The following values are all machine-learning estimates of the named functional's results, rather than calculations or measurements. Some random noise has been added.

Going by surrogate r2SCAN meta-GGA, the dopant segregation energy (best interface site relative to the semiconductor interior, negative if the interface is preferred) for the hafnium digermanide (C49)/silicon (001) interface with an interstitial Ti atom (remark: an idealized interface) should be about -1.46 eV.
Using surrogate r2SCAN meta-GGA, we find that the segregation energy (energy change on moving the dopant from inside the semiconductor to its most stable interface site) for the gallium/silicon (110) interface with a single Hf interstitial (remark: an idealized interface) is -2.7 eV.
With the surrogate r2SCAN meta-GGA functional, the interfacial segregation energy (energy at the preferred interface site, taking the semiconductor interior as zero) for the B_Si substitutional defect at the interface that silicon (001) forms with Y2Au (relaxed from COD 2018284) (remark: an idealized interface) works out to about -1.2 eV.
Applied to substitutional B on the Ge site at the interface of Pt2Ge on germanium (111) (remark: an idealized interface), surrogate r2SCAN meta-GGA gives the segregation energy (energy change on moving the dopant from inside the semiconductor to its most stable interface site) as -0.61 eV.
The entry for one Al atom in place of a host Si atom located at the silicon (110)/nickel germanide (MnP type) boundary (remark: an idealized interface) records the surrogate r2SCAN meta-GGA bulk-to-interface transfer energy (dopant energy at the best interface site minus that in the semiconductor) as -1.5 eV.
With exchange and correlation described by surrogate r2SCAN meta-GGA, the interface segregation energy (lowest-energy interface site minus semiconductor bulk site) for N on a host lattice site at the boundary between germanium (110) and a film of hafnium disilicide (remark: an idealized interface) is -2.86 eV.
Estimated segregation energy per dopant atom for B on a host lattice site at the plane of contact between PdSn4 and silicon (110) (remark: an idealized interface) (surrogate r2SCAN meta-GGA): about -0.7 eV.
With the surrogate r2SCAN meta-GGA functional, the interface segregation energy for Rh2Ge on SiGe (001) with the vanadium interstitial at the interface (remark: an idealized interface) works out to -2.3 eV.
Turning to the copper diselenide/germanium (111) interface with the Al_Ge substitutional defect (remark: an idealized interface), the surrogate r2SCAN meta-GGA segregation energy amounts to -0.6 eV.
